Estimates, from a fitted model

For each compound: ML-estimated longitudinal sound velocity [km·s⁻¹]; ML-estimated point of fusion [K]
Ca2Sn3O6, 4.26, 1282
NbB6Mo6Ir3, 6.4, 2226
Cd0.84In0.16S, 4.15, 1470
NiOs6O13, 6.1, 1781
NiYSO, 5.6, 1742
Cr2AgSb3Se8, 3.31, 988
Ti3GaCO, 7.6, 2124
Ni4Sb10.46Sn1.54, 4.22, 931